Throughout this document, values are a machine-learned model's estimates of what the named functional would produce, not calculations or measurements. Some random noise has been added.

The ML-predicted r2SCAN functional places the interfacial dopant segregation energy for S substituting for Si at the interface between Zr5Ge3 (Mn5Si3 type) and Si(001) (remark: an idealized interface) at -2.9 eV.
The binding energy (energy released when two neutral defects form a neutral pair) that ML-predicted HSE06 assigns to fluorite CeO2 with an interstitial Ta atom sitting right next to one Pt atom in place of a host Ce atom is about 4.63 eV.
Method: ML-predicted HSE06; property: pairing energy (isolated neutral defects minus neutral pair, positive if bound); structure: the nearest-neighbour pair of Na occupying one Zn site and the As-on-O substitution in wurtzite ZnO; value: 0.4 eV.
Next is the Au/Ge(001) heterointerface hosting Zr at an interstitial site (remark: an idealized interface), where ML-predicted r2SCAN puts the segregation energy at -3.20 eV.
The short answer is that the ML-predicted r2SCAN segregation energy (minimum dopant energy over interface sites minus its energy within the semiconductor) for Au at an interstitial site at the Ca/Si(110) interface (remark: an idealized interface) is -3.47 eV.
In the ML-predicted r2SCAN description of a single Cr interstitial at the buried interface of LaGa2 (relaxed from COD 8101139)-covered Si(001) (remark: an idealized interface), the interface segregation energy (referenced to the dopant inside the semiconductor, negative if the best interface site attracts it) is about -0.8 eV.
Note on substitutional Sn at an interface site in the Nb3Ge/Ge(110) stack (remark: an idealized interface): interfacial segregation energy with ML-predicted r2SCAN is -0.1 eV.
For reference, the ML-predicted r2SCAN+rVV10 work of separation (relaxed separated slabs minus the joined interface, per unit area, with the impurity on its preferred side) for the Sn(100)/ruthenium diboride-type RuB2(110) interface after the addition of 9.1 atoms of F per square nanometre (remark: this method has passed no lab check, and failed one on pairs that react) is 0.5 J/m².
For the first-neighbour pair formed by the Ag_In substitutional defect and the Cl-on-P substitution in zinc-blende InP, we find the ML-predicted HSE06 binding energy (neutral pair relative to its separate neutral parts, positive if bound) to be about 2.1 eV.
Our ML-predicted HSE06 estimate of the neutral-pair binding energy (positive when the pair is more stable than its separate neutral parts) for the first-neighbour pair formed by Ni at an interstitial site and an interstitial Ag atom in MoS2 (P63/mmc) is 0.1 eV.
